## Ac2Zr2O7 in P-1, triclinic
ML-DFT-r2SCAN results
volume: 16 Å³/atom